Machine-learning estimates, not calculations

At the estimated r²SCAN+rVV10 level, a LaFeO3(100)/Bi2Al4O9(010) junction shows a work of separation of 0.7 J/m². At the estimated r²SCAN+rVV10 level, Ba(110) on top of HfO2(101) (tetragonal zirconia structure) (remark: this method failed a lab check: a work of adhesion's change between two substrates) shows a work of separation of 1 J/m². According to estimated r²SCAN+rVV10, a V6C5(0001)/HfGe2(010) junction has a work of separation of 3.6 J/m². At the estimated r²SCAN+rVV10 level, a Ti(10-10)/MgPd(100) junction shows a work of separation of 4 J/m². According to estimated r²SCAN+rVV10, I4/mmm MoSi2(110) on I4/mmm Pr2O2Te(103) (remark: this method failed a lab check: work of separation) has a work of separation of 1.4 J/m². At the estimated r²SCAN+rVV10 level, Pbcn W2C(010) on Pm-3m PdCu3(110) shows a work of separation of 3.8 J/m². At the estimated r²SCAN+rVV10 level, a Li(110)/Ru7B3(0001) junction shows a work of separation of 3.1 J/m². At the estimated r²SCAN+rVV10 level, an In(101)/Rb2HgO2(001) junction (remark: this method failed a lab check: work of separation) shows a work of separation of 0.3 J/m². According to estimated r²SCAN+rVV10, Al(001) on top of Mo-terminated MoB2(0001) (rhombohedral MoB2 type) (remark: this method has passed no lab check, and failed one on pairs that react) has a work of separation of 4.4 J/m². According to estimated r²SCAN+rVV10, a TiSi2(010) (Cmcm)/Mo5Si3(100) junction has a work of separation of 5.1 J/m². At the estimated r²SCAN+rVV10 level, a Ta4N5(001)/PdTe2(0001) junction shows a work of separation of 1.3 J/m². At the estimated r²SCAN+rVV10 level, a PtSi(100)/Ni3S2(10-11) junction shows a work of separation of 1.7 J/m².